Estimates, from a fitted model

For each compound: ML-estimated Debye temperature [K]; ML-estimated bulk modulus K [GPa]; ML-estimated coefficient of thermal conductivity [W m⁻¹ K⁻¹]
Ir<sub>2</sub>Ga<sub>15</sub>S<sub>15</sub> 310, 70, 2.42
Ta0.19Ru1.81 460, 301, 37.0
SrGa<sub>0.85</sub>Mn<sub>0.15</sub>Ge 270, 51, 1.57
Mo<sub>0.41</sub>Re<sub>0.59</sub> [Im-3m] 370, 314, 25.7
In<sub>3</sub>PdTi<sub>5</sub> 310, 114, 6.2
AlRbSi 290, 31.6, 5.3
HfSi<sub>3</sub>Fe 480, 157, 13.1
TiNdSbO<sub>6</sub> [P312] 450, 137, 4.08